Within ML-HSE06, the (010) face of Cr₂MnTiLi₂Na₂O₈ (Pc, monoclinic) (from the bulk band edges) is found to have an E_vac − E_VBM of 4.6 eV. a-Si₂₈.₆B₈.₁O₅₁.₃N₁₂ was studied in ML-r2SCAN+rVV10 (remark: a learned potential made the glass), where its tensile modulus equals 78 GPa. Within ML-r2SCAN, LiCaS₂ (P3, trigonal) is found to have a high-frequency dielectric constant ε_∞ of 4.6. Within ML-r2SCAN+rVV10 with HSE06 band edges, the TiAl(101)–Ga₂O₃(100) (β-gallia structure) interface is found to have a barrier height Φ_Bn of 0.1 eV. Within ML-r2SCAN+rVV10 with HSE06 band edges, Er on Ag's site in AgZnInTe3 (Cm) (in the growth that favours it most) (remark: further charges may be stable) is found to have a formation energy (E_F = E_g/2) of 2.3 eV. Ag₆BaGe₂ (P4/mmm, tetragonal) was studied in ML-r2SCAN, where its bulk resistivity at room temperature equals 16 micro-ohm cm. Within ML-r2SCAN+U+rVV10, Mo₈Co₃Mn₃O₂₄ (P1̄, triclinic) is found to have a hole mass of 9 m_0. Within ML-r2SCAN+rVV10 with HSE06 band edges, InSe(0001) [P6₃/mmc] covered by cubic Ar(111) is found to have a valence-band offset (Ar minus InSe) of -5.4 eV. Within ML-r2SCAN+rVV10, the (103) face of Sr₂As₃ (Pnna, orthorhombic) is found to have a work function of 3.5 eV. a-Al-Sr-Nb-O (cation ratio Al:Sr:Nb = 52:33:15) was studied in ML-r2SCAN+rVV10 (remark: a learned potential made the glass), where its mass density ρ_m equals 3.8 g/cc. HfTiPd2Sn2 (Pm) was studied in ML-r2SCAN, where its electron band mass equals 0.8 m_0. Within ML-r2SCAN with HSE06's shift, a-(Si₀.₆₇Ti₀.₂₃Zr₀.₁)O₂ (remark: a learned potential made the glass; this method failed a lab check) is found to have a predicted optical band gap (Tauc) of 4.8 eV. Within ML-r2SCAN+rVV10, tetragonal ZrS(001) on cubic Ag(111) (remark: this method failed a lab check) is found to have an interfacial work of separation of 1.0 J/m^2. Within ML-r2SCAN, Sr7Dy2GeOs2O17 (P2/c) (remark: 4f levels left out) is found to have a predicted bandgap energy of 1.3 eV. Within ML-PBEsol, HfCr₂S₄ (C2/m, monoclinic) is found to have a bulk modulus of 89 GPa. Within ML-HSE06 on a learned potential's paths, O vacancy hopping in MnBi₃Ba₄O₁₂ (P2₁/c, monoclinic) (ion charge: -2, path: the easiest) is found to have an activation barrier for hopping of 0.7 eV.